# Surrogate-model predictions

With ML-r2SCAN+rVV10 shifted to the HSE06 gap, we obtain for Na2AgLaCl6 [#12] a direct absorption at 589 nm of 0 per μm.